Surrogate-model predictions

| crystal | functional | remark | result |
|---|---|---|---|
| TiRu(110) with a Rh(111) overlayer | surrogate r²SCAN+rVV10 | - | work of separation per unit area 5.37 J/m^2 |
| ZrSi₂(001) with an Au(001) overlayer | surrogate r²SCAN+rVV10 | this method has passed no lab check, and failed one on pairs that react | interface separation energy 2.68 J/m^2 |
| HgCdO₂(11-1) with a Ga₂Te₅(121) overlayer | surrogate r²SCAN+rVV10 | - | work of separation per unit area 0.65 J/m^2 |
| Fm-3m Ni(110) on P42/mnm V8N(100) | surrogate r²SCAN+rVV10 | - | work of separation per unit area 5.61 J/m^2 |
| Nb₃S₄(11-20) with a RhSi(100) overlayer | surrogate r²SCAN+rVV10 | - | work of separation per unit area 1.2 J/m^2 |
| Pm-3m YPt3(111) on I4/mmm In(101) | surrogate r²SCAN+rVV10 | - | work of separation per unit area 2.47 J/m^2 |
| Cu₃PSe₄(010) with a TiC(100) overlayer | surrogate r²SCAN+rVV10 | this method failed a lab check: work of separation | work of separation per unit area 1.02 J/m^2 |
| Fm-3m TiC(100) on I4/mmm Sm2O2Te(101) | surrogate r²SCAN+rVV10 | this method failed a lab check: work of separation | work of separation per unit area 0.93 J/m^2 |